Learned estimates of DFT results for known or invented materials.

Compound & Symmetry & System & Functional & E$_f$ [eV] \\
\hline
Ca3CdZnAs2S2 & R3m & neutral S vacancy, S-rich & ML-r2SCAN+rVV10 & 5.38 \\
scandium orthoniobate & I4$_1$md, no. 109 & neutral V$_{\mathrm{O}}$ center, O-rich & ML-DFT-r2SCAN & 6.10 \\
Na4Nb2S11 & C2 & neutral S vacancy, S-rich & ML-r2SCAN+rVV10 & 0.42 \\
V$_3$GaC & Pm$\bar{3}$m, no. 221 & neutral Vac$_{\mathrm{C}}$ center, C-rich & ML-DFT-r2SCAN & 1.80 \\
FeAlSnO$_5$ & Cmc2$_1$, no. 36 & neutral V$_{\mathrm{O}}$ center, O-rich & ML-r2SCAN+U & 4.13 \\
Rb$_2$ZnSnS$_4$ & I$\bar{4}$2m, no. 121 & neutral V$_{\mathrm{Zn}}$ center, Zn-rich & ML-DFT-r2SCAN & 3.94 \\
ScCo$_5$Bi$_{16}$Pt$_6$ & Amm2, no. 38 & neutral V$_{\mathrm{Co}}$ center, Co-rich & ML-DFT-r2SCAN & -0.15 \\
PdCrPt2 & R-3m & neutral Cr vacancy, Cr-rich & ML-r2SCAN+U & 2.22 \\
Cr$_2$Hf$_2$C$_3$ & C2/m, no. 12 & neutral V$_{\mathrm{C}}$ center, C-rich & ML-DFT-r2SCAN & 1.80 \\
Y$_2$Hf$_4$GaSi$_3$ & P$\bar{4}$m2, no. 115 & neutral V$_{\mathrm{Ga}}$ center, Ga-rich & ML-DFT-r2SCAN & 2.38 \\
cesium hexafluorotitanate(IV) & P6$_3$mc, no. 186 & neutral V$_{\mathrm{Cs}}$ center, Cs-rich & ML-DFT-r2SCAN & 7.98 \\
BiCoOTe & P4/nmm & neutral Bi vacancy, Bi-rich & ML-DFT-r2SCAN & 0.42 \\
Be8Sn3GeO16 & Pnma & neutral Be vacancy, Be-rich & ML-DFT-r2SCAN & 9.12 \\
Ge$_2$Te$_2$S & Cmc2$_1$, no. 36 & neutral V$_{\mathrm{Ge}}$ center, Ge-rich & ML-r2SCAN+rVV10 & 0.77 \\
Sc$_8$Ru$_5$In$_3$ & Pm$\bar{3}$m, no. 221 & neutral V$_{\mathrm{Ru}}$ center, Ru-rich & ML-DFT-r2SCAN & 1.10 \\
Li$_4$Ag$_5$CuCd$_4$In$_8$Al$_2$S$_{24}$ & P$\bar{4}$, no. 81 & neutral V$_{\mathrm{Ag}}$ center, Ag-rich & ML-DFT-r2SCAN & 0.95 \\
Mg3U4Nb3Al2Ir6 & I4/mmm & neutral Nb vacancy, Nb-rich & ML-DFT-r2SCAN & 2.17 \\
ThAu$_2$Ta & Fm$\bar{3}$m, no. 225 & neutral V$_{\mathrm{Ta}}$ center, Ta-rich & ML-DFT-r2SCAN & 0.40 \\
Ag$_2$CdSnS$_4$ & I$\bar{4}$2m, no. 121 & neutral V$_{\mathrm{Ag}}$ center, Ag-rich & ML-r2SCAN+rVV10 & 0.80 \\
HfMnSb & Pnma, no. 62 & neutral V$_{\mathrm{Sb}}$ center, Sb-rich & ML-DFT-r2SCAN & 2.84 \\
InMo$_6$Se$_8$ & R$\bar{3}$, no. 148 & neutral V$_{\mathrm{Se}}$ center, Se-rich & ML-DFT-r2SCAN & 2.42 \\
Rb$_6$La$_4$Sc$_8$S$_{21}$ & P2$_1$/m, no. 11 & neutral V$_{\mathrm{S}}$ center, S-rich & ML-r2SCAN+rVV10 & 4.12 \\
BeSnAs$_2$ & I$\bar{4}$2d, no. 122 & neutral V$_{\mathrm{As}}$ center, As-rich & ML-DFT-r2SCAN & 2.27 \\
PtMg3 & P4/mmm & neutral Pt vacancy, Pt-rich & ML-DFT-r2SCAN & 2.65 \\
molybdenum(IV) telluride & R3m, no. 160 & neutral V$_{\mathrm{Mo}}$ center, Mo-rich & ML-r2SCAN+rVV10 & 4.08 \\
Ag$_3$BiSe$_3$ & P$\bar{3}$1m, no. 162 & neutral V$_{\mathrm{Ag}}$ center, Ag-rich & ML-r2SCAN+rVV10 & 0.20 \\
YFe$_2$B$_2$ & P$\bar{1}$, no. 2 & neutral V$_{\mathrm{Fe}}$ center, Fe-rich & ML-DFT-r2SCAN & 2.05 \\
ZnInHfN$_3$ & R3m, no. 160 & neutral V$_{\mathrm{N}}$ center, N-rich & ML-DFT-r2SCAN & 1.63 \\
ScVTe$_2$ & P$\bar{3}$m1, no. 164 & neutral Vac$_{\mathrm{V}}$ center, V-rich & ML-r2SCAN+rVV10 & 0.45 \\
B2 strontium monosulfide & - & neutral V$_{\mathrm{Sr}}$ center, Sr-rich & ML-DFT-r2SCAN & 4.86 \\
ordered Sc$_{0.25}$Ga$_{0.75}$N & Cm, no. 8 & neutral V$_{\mathrm{N}}$ center, N-rich & ML-DFT-r2SCAN & 3.42 \\
AgNaGa$_2$S$_4$ & I$\bar{4}$, no. 82 & neutral V$_{\mathrm{Ga}}$ center, Ga-rich & ML-DFT-r2SCAN & 4.66 \\